Estimated by a model fitted to DFT

Compound & Method & Remark & Work of separation per unit area [J m⁻²] \\
\hline
Ir(110)/NaHoS₂(101̄4) & ML-predicted r²SCAN+rVV10 & this method failed a lab check: work of separation & 2.12 \\